Rough figures, taken from calculations and perturbed at random

A defect pair of the Zr vacancy and a Ta substitutional on Zr (V_Zr–Ta_Zr) in baddeleyite (ZrO2) was studied in approximate HSE (remark: the host may rearrange around Ta_Zr–v_Zr(+1); the host may rearrange around Ta_Zr–v_Zr(0)), where its (+/0) defect level above the top of the valence band equals 1.93 eV. A defect pair of a Sr substitutional on Hf and a Sc substitutional on Hf (Sr_Hf–Sc_Hf) in HfO2 (Pca21) was studied in approximate HSE, where its (−/3−) defect level above the top of the valence band equals 2.34 eV. A defect pair of substitutional Si and substitutional Si (Si_C–Si_C) in C (Fd-3m) was studied in approximate HSE, where its (+/0) defect level above the top of the valence band equals 0.63 eV. A defect pair of an Y substitutional on Al and an Y substitutional on Al (Y_Al–Y_Al) in α-Al2O3 was studied in approximate HSE, where its association energy (positive if bound) for (Y_Al-Y_Al)•• formed from Y_Al• + Y_Al• equals 0.06 eV.